Crystal, Space group, Theory, Remark, ω_max(Γ) [cm-1]
rhombohedral BaHf(BSe3)2, #167, ML-DFT-r2SCAN, without LO-TO splitting, 698
rhombohedral CsPrS2, #166, ML-r2SCAN+rVV10, without LO-TO splitting, 260
orthorhombic CsEuSnS4, #19, ML-r2SCAN+rVV10, without LO-TO splitting, 372
K2BaMg2Te4Se3, P21, ML-DFT-r2SCAN, without LO-TO splitting, 289
AlRu2Ge2, I4/mmm, ML-DFT-r2SCAN, without LO-TO splitting, 330
triclinic K4YbCoO4, #1, ML-DFT-r2SCAN, without LO-TO splitting, 662
monoclinic Ca3MoO6, #14, ML-r2SCAN+U, without LO-TO splitting, 784
tetragonal LiZn2InTe4, #121, ML-r2SCAN+rVV10, without LO-TO splitting, 320
rhombohedral Sc2S3 (scandium(III) sulfide), #166, ML-r2SCAN+rVV10, without LO-TO splitting, 362
ErHf3TaS3O16, P21/c, ML-DFT-r2SCAN, without LO-TO splitting, 1085
orthorhombic ordered Cd0.2Zn0.8Te0.8S0.2, #44, ML-r2SCAN+rVV10, without LO-TO splitting, 301
monoclinic W6SeCl17, #5, ML-r2SCAN+U+rVV10, without LO-TO splitting, 351
orthorhombic TcNi2Mo3, #74, ML-DFT-r2SCAN, without LO-TO splitting, 298
CuMnZrSe4, Imma, ML-DFT-r2SCAN, without LO-TO splitting, 262
Hg6SrNi2O9, P4/mcc, ML-r2SCAN+U, without LO-TO splitting, 646
orthorhombic S3C4, #33, ML-DFT-r2SCAN, without LO-TO splitting, 1772
orthorhombic Sc16Ir3Pd8RhAu4, #47, ML-DFT-r2SCAN, without LO-TO splitting, 255
In4Te3SeS2, Pna21, ML-r2SCAN+rVV10, without LO-TO splitting, 322
NaOK·K2O, C2/m, ML-r2SCAN+rVV10, without LO-TO splitting, 375
trigonal AgPdAsO6, #163, ML-PBE0, without LO-TO splitting, 677
Hg2InGa2AlS8, C2, ML-r2SCANh, without LO-TO splitting, 440
triclinic Rb2KSr2W2O8(AsO4), #2, ML-DFT-r2SCAN, without LO-TO splitting, 959
RbMg(CO3)F, P-62m, ML-DFT-r2SCAN, without LO-TO splitting, 1489
cubic TiGaCr4S8, #216, ML-DFT-r2SCAN, without LO-TO splitting, 378
cubic Ba2MnZrO6, #225, ML-r2SCAN+U, without LO-TO splitting, 749
monoclinic Ga2(PO4)F, #15, ML-DFT-r2SCAN, without LO-TO splitting, 1153
hexagonal LiTbSn, #189, ML-DFT-r2SCAN, without LO-TO splitting, 369
cubic Ni2NbGa, #225, ML-DFT-r2SCAN, without LO-TO splitting, 215
orthorhombic SrAl2Ge4N2O9, #16, ML-r2SCAN+rVV10, without LO-TO splitting, 981
trigonal Ni4V2O9, #165, ML-r2SCAN+U, without LO-TO splitting, 760
monoclinic La4Ca3O9, #15, ML-r2SCAN0, without LO-TO splitting, 593
tetragonal ordered SrMnAl0.75Ga0.25PbO5, #81, ML-r2SCAN+U, without LO-TO splitting, 826